Source of all values: a machine-learned model estimating the named method's output, not calculations or measurements. Some random noise has been added.

With the surrogate HSE06 functional, the E_bind (neutral pair from neutral constituents, > 0 is attractive) for Na on Si's site next to Ti on Si's site in diamond cubic Si (Fd-3m) works out to 2.5 eV.
Going by surrogate HSE06, the binding energy (positive if they attract) (between neutral defects) for a B–Br defect pair (B_Si–Br_Si) in diamond cubic silicon should be 1.4 eV.
Within the surrogate HSE06 approximation, the binding energy (positive if they attract) (between neutral defects) for a substitutional Sn atom adjacent to Nb at an interstitial site (Sn$_{\mathrm{C}}$–Nb$_{\mathrm{i}}$) in cubic C (carbon) (Fd$\bar{3}$m) takes the value about 1.7 eV.
Within the surrogate HSE06 approximation, the E_bind (neutral defects, positive = bound) for a defect pair of Na in an interstitial position and Sc in an interstitial position in zinc blende SiGe (F-43m, ordered arrangement of the alloy atoms) takes the value 1.0 eV.
In surrogate HSE06, the binding energy (neutral pair from neutral constituents, positive means attraction) associated with Sc on Sn's site next to Te on O's site in rutile SnO2 (P42/mnm) is 1.69 eV.
